# Properties predicted by machine learning for real and hypothetical materials (not simulated directly)

When Gd2Ni2O7 (Fd-3m) is calculated with ML-r2SCAN, the shear elastic modulus is 106 GPa.
We ran ML-r2SCAN on AuO2 (Pnma) and found that its shear elastic modulus is 32 GPa.
We ran ML-r2SCAN on rhombohedral Al7Mn2Li11 (R3m) and found that its shear elastic modulus is 34 GPa.
When triclinic Mo7OsSe16 (P1) is calculated with ML-r2SCAN+rVV10, the shear elastic modulus is 31 GPa.
We ran ML-r2SCAN on SrCaBN2I (P4/mnc) and found that its shear elastic modulus is 21 GPa.
When cubic Co4SnY (F-43m) is calculated with ML-r2SCAN, the shear elastic modulus is 30 GPa.
We ran ML-r2SCAN+rVV10 on tetragonal CoAl2As3 (I-4m2) and found that its shear elastic modulus is 32 GPa.
We ran ML-r2SCAN on tetragonal AgIn5AlNb2Zr (I4/mmm) and found that its shear elastic modulus is 61 GPa.